Values estimated by a neural network for known or invented materials (not calculations)

With ML-hybrid DFT (HSE06), we obtain for the cerium bismuth oxide CeBiO3 (R-3) an electronic permittivity of 4.72.
With ML-r2SCAN with HSE06's shift, we obtain for amorphous W0.63Sr0.28Sc0.09O2.305 (remark: a learned potential made the glass; this method failed a lab check) an estimated Tauc gap of 4.49 eV.
Calculations on HfIr3 on AlSb(001) with ML-DFT (r2SCAN) yield an interface energy of 0.69 J/m².
With ML-r2SCAN with HSE06's shift, we obtain for amorphous W58Zr42 oxide (remark: a learned potential made the glass; this method failed a lab check) an estimated Tauc gap of 4.18 eV.
Calculations on PtNi3Sr4BaO12 (Pmm2) with ML-r2SCAN+U yield an energy of formation of -2.03 eV per atom.
Calculations on the (1 0 2) face of La4Cs6P3Br2O (P4/mmm) with ML-r2SCAN+rVV10 yield a surface energy of 0.30 J/m².
With ML-r2SCAN with HSE06 band edges, we obtain for niobium incorporated on the tungsten sublattice (NbW) in ordered Na1.5K1.5WO3F3 (R-3) (remark: further charges may be stable) a transition level above valence band (0/-1) of 2.07 eV.
Calculations on the (10-14) face of lanthanum zinc platinum oxide La2ZnPtO6 (R-3) with ML-DFT (r2SCAN) yield an ionization potential of 5.49 eV.
With ML-r2SCAN+rVV10, we obtain for amorphous Ge12S6Te82 (remark: a learned potential made the glass) a formation energy of 0.09 eV/atom.
With ML-r2SCAN+rVV10, we obtain for the (0001) surface of Ga17Ag3Sn4Ir3 (P-3m1) a surface energy of 0.58 J/m².
Calculations on vanadium incorporated on the sodium sublattice in sodium actinium fluoride NaAcF4 (P4/mmm) (at the allowed chemical potentials that minimize its formation energy) with ML-r2SCAN with HSE06 band edges (remark: further charges may be stable) yield a formation energy with Fermi level in mid gap of -0.48 eV.
With ML-DFT (r2SCAN), we obtain for the (1 0 0) face of Na2AsNbO6 (I-4) a surface energy of 0.77 J/m².